Calculated results with some random noise added

approximate HSE06 predicts that one Zr atom in place of a host Al atom adjacent to substitutional Ga on the Al site in wurtzite AlN (P63mc) has a binding energy of the pair in charge state -1 of -0.48 eV.
approximate r2SCAN predicts that the +3 state of mobile interstitial Ga in In2O3 (Ia-3) (bixbyite) has a kinetic barrier to long-range diffusion (in all three dimensions) of 0.78 eV.
approximate HSE06 predicts that Sc in place of one Hf atom in HfZrO4 (Pc) (an ordered alloy) has a 0/-1 thermodynamic level (from VBM) of 1.14 eV.
approximate HSE06 predicts that Co on interstitial sites [+2] in wurtzite ZnO (unpaired electrons: 3) has a migration barrier (within the (0 0 1) plane) of 0.99 eV.
approximate HSE06 gives S migration by the vacancy mechanism in AlAs (F-43m) (zinc-blende, on As's site, paired with a vacancy of As, charge +2) (remark: The guest and the vacancy have formal charges of one sign, so they may repel, and be kept together only by the definition) a migration barrier (in all three dimensions) of 2.42 eV.
approximate HSE06 gives one Li atom in place of a host Ga atom with Be substituting for Ga as its nearest neighbour in beta-Ga2O3 a -2/-3 charge-state transition energy above the VBM of 1.96 eV.
approximate HSE06 predicts that the 1NN complex of one Ni atom in an interstitial position with the Zn_Si substitutional defect in silicon has a depth of the 0/-1 level below the CBM of 0.6 eV.
approximate HSE06 gives a vacancy of Ge next to interstitial O in zinc-blende SiGe (an ordered alloy) (remark: v_Ge–O_i(-2) can rearrange into a lower defect; the host may rearrange around v_Ge–O_i(-2); v_Ge–O_i can rearrange into a lower defect; v_Ge(-2) can rearrange into a lower defect) a binding energy (positive if they attract) (v_Ge(-2) + O_i(0) → v_Ge–O_i(-2)) of 2.32 eV.
approximate HSE06 gives a vacancy on the germanium site next to a hydrogen atom at an interstitial site in diamond-cubic Ge a binding energy (positive if they attract) (v_Ge(-1) + H_i(-1) → v_Ge–H_i(-2)) of 2.04 eV.
approximate HSE06 predicts that N at an O site paired with a missing O atom in HfSiO4 (I41/amd) (remark: the host may rearrange around N_O–v_O(+7); N_O–v_O(+7) may not be converged; the host may rearrange around N_O–v_O(+6); N_O–v_O(+6) may not be converged) has a +7/+6 level, VBM-referenced of 0.07 eV.
approximate r2SCAN predicts that In migration by the vacancy mechanism in GaP (F-43m) (zinc-blende, on Ga's site, paired with a vacancy of Ga, charge -3) (remark: The r2SCAN search in 216 sites also met a path whose top is at only about 2.1 eV) has a hopping barrier for long-range diffusion (in all three dimensions) of 2.25 eV.
approximate HSE06 predicts that a vacant O site adjacent to Sr occupying one La site in rhombohedral LaAlO3 has a position of the 0/-1 level above the VBM of 4.16 eV.
approximate HSE06 gives an interstitial O atom in the first coordination shell of one Ge atom in place of a host Al atom in corundum (Al2O3) a binding energy (positive if they attract) (Ge_Al(+1) + O_i(+1) → Ge_Al–O_i(+2)) of 0.21 eV.
approximate HSE06 predicts that a vacant O site in rutile SnO2 has a ε(+2/+1) above the valence band maximum of 2.16 eV.
approximate HSE06 gives the Hf_Ge-H_i complex in hexagonal GeO2 a neutral complex dissociation energy of 0.46 eV.
approximate HSE06 gives a complex of Sn at a site normally held by In and the In monovacancy at nearest-neighbour separation in crystalline InGaZnO4, with Ga and Zn ordered in rows (remark: the host may rearrange around Sn_In–v_In(+1); the host may rearrange around v_In(0)) a binding energy (positive if they attract) (Sn_In(+1) + v_In(0) → Sn_In–v_In(+1)) of 0.16 eV.